{"compound": "BiCu3S4", "space_group": "I-42m, No. 121", "system": "(102) slab", "method": "ML-RPBE", "adsorption energy of N by RPBE [eV]": 1.8}